Machine-learning estimates, not calculations

GaN [P63mc], Ta migration by the vacancy mechanism, wurtzite, on Ga's site, paired with a vacancy of Ga, charge -1; estimated r2SCAN; migration barrier 2.72 eV